{"formula": "ML WS2/Cd(0001) interface", "xc": "ML-r2SCAN+rVV10", "unrelaxed work of separation W_sep [J m⁻²]": 0.44}